Calculated results with some random noise added

{"compound": "monoclinic HfO2", "space_group": "P21/c", "system": "nearest-neighbour configuration of a single Si atom replacing Hf and an empty Hf lattice site", "method": "approximate HSE06", "remark": "Si_Hf–v_Hf(-4) may not be converged; Si_Hf–v_Hf can rearrange into a lower defect; v_Hf(-4) may not be converged", "binding energy of the complex formed via Si_Hf(0) + v_Hf(-4) → Si_Hf–v_Hf(-4) [eV]": 2.34}
{"compound": "Hf0.5Zr0.5O2 in hafnia's polar orthorhombic form, with Hf and Zr in alternate (001) planes", "system": "+1 state of Br atom at an interstitial site", "method": "approximate r2SCAN", "migration barrier (along [0 0 1]) [eV]": 1.58}
{"compound": "diamond", "system": "0 state of diffusing Hf interstitials", "method": "approximate r2SCAN", "long-range migration barrier (in all three dimensions) [eV]": 3.7}
{"compound": "Si", "space_group": "Fd-3m", "system": "Te on Si moving with a neighbouring V_Si in the 0 charge state, diamond-cubic, unpaired electrons: 2", "method": "approximate r2SCAN", "remark": "If the spin changes on the way, to 0 unpaired electrons, the barrier in r2SCAN could be as low as 1.95 eV; If the spin changes on the way, to 0 unpaired electrons, the barrier in HSE06 could be as low as 1.97 eV", "migration barrier (in all three dimensions) [eV]": 2.17}
{"compound": "2H-WS2", "system": "substitutional C on the S site immediately neighbouring one O atom in place of a host S atom", "method": "approximate HSE06", "remark": "C_S–O_S(-1) has its parts in two layers", "binding energy associated with C_S(-1) + O_S(0) → C_S–O_S(-1) [eV]": -0.22}
{"compound": "fluorite CaF2", "system": "La on Ca's site next to a vacancy of Ca", "method": "approximate HSE06", "remark": "the host may rearrange around v_Ca(0)", "binding energy (positive if they attract) (between neutral defects) [eV]": 7.49}
{"compound": "SrTiO3", "space_group": "I4/mcm", "system": "Si interstitial [+4], tetragonal", "method": "approximate r2SCAN", "kinetic barrier to long-range diffusion (in all three dimensions) [eV]": 1.16}
{"compound": "Y2O3", "space_group": "Ia-3", "system": "vacancy-mediated F diffusion, bixbyite, on O's site, paired with a vacancy of O, charge +1", "method": "approximate r2SCAN", "rate-limiting migration barrier (in all three dimensions) [eV]": 1.97}